ML-r2SCAN+rVV10 predicts that a-Al₈₇C₁₃ (2.226 g/cc) (remark: a learned potential made the glass) has a formation energy of 0.2 eV/atom.

ML-r2SCAN+rVV10 gives non-crystalline As₅₈W₄₂ (2.402 g/cc) (remark: a learned potential made the glass) a formation energy of 0.2 eV/atom.

ML-r2SCAN+rVV10 predicts that non-crystalline 82HfO₂-18SiO₂ (mol%) (remark: a learned potential made the glass) has a formation energy of -3.6 eV/atom.

ML-r2SCAN+rVV10 gives non-crystalline 50.8ZnO-36.2SiO₂-13Ga₂O₃ (mol%) (remark: a learned potential made the glass) a formation energy of -2.2 eV/atom.